# Neural-network predictions for known or invented materials

According to ML-DFT-r2SCAN, FeGaCa₆As₆ in C2/c (300 K) has a lattice contribution to thermal conductivity in the isotopically pure limit of 1.32 W/m-K.